Estimated by a model fitted to DFT

| Formula | Method | Remark | Work of separation [J/m²] |
|---|---|---|---|
| monoclinic In₂Si₂O₇ (110)/rhombohedral NaLuS₂ (0001) | ML-predicted r2SCAN+rVV10 | - | 0.56 |
| cubic NbIr₃ (100)/cubic ScN (100) | ML-predicted r2SCAN+rVV10 | this method failed a lab check: work of separation | 2.74 |
| cubic VRh₃ (110)/tetragonal CdZnTe₂ (112) [zincblende (110)] | ML-predicted r2SCAN+rVV10 | this method failed a lab check: work of separation | 2.24 |
| Im-3m W(110) on P-3m1 Nd2O2Se(0001) | ML-predicted r2SCAN+rVV10 | this method failed a lab check: work of separation | 1.72 |
| cubic YAg (111)/cubic YB₆ (111) | ML-predicted r2SCAN+rVV10 | - | 1.86 |
| Fm-3m SrF2(111) on R-3c Cr2O3(0001) | ML-predicted r2SCAN+rVV10 | - | 0.91 |
| Fm-3m LaSe(100) on Ibam SiS2(010) | ML-predicted r2SCAN+rVV10 | this method failed a lab check: work of separation | 0.4 |
| orthorhombic IrGe (101)/cubic Au (110) | ML-predicted r2SCAN+rVV10 | - | 2.4 |
| hexagonal VP (101̄0)/trigonal Hf₂N₂S (0001) | ML-predicted r2SCAN+rVV10 | this method failed a lab check: work of separation | 1.22 |
| Ir(001) on Mg-ended MgB2(0001) (aluminium diboride structure) | ML-predicted r2SCAN+rVV10 | this method has passed no lab check, and failed one on pairs that react | 4.55 |
| cubic Co₂MnAl (100)/tetragonal Mo₂B (001) | ML-predicted r2SCAN+rVV10 | - | 5.55 |
| hexagonal TaB₂ (0001)/cubic Na (110) | ML-predicted r2SCAN+rVV10 | - | 1.76 |
| Pm-3m HoRh(110) on R-3m BaGeF6(10-10) | ML-predicted r2SCAN+rVV10 | this method failed a lab check: work of separation | 1.24 |
| tetragonal NbGa₃ (001)/orthorhombic SrNbO₃ (101) | ML-predicted r2SCAN+rVV10 | - | 1.95 |
| MoSi₂ (110)/Sb (0001) interface | ML-predicted r2SCAN+rVV10 | this method has passed no lab check, and failed one on pairs that react | 1.29 |
| C54-structured TiSi₂ (001)/Au (111) interface | ML-predicted r2SCAN+rVV10 | this method has passed no lab check, and failed one on pairs that react | 2.44 |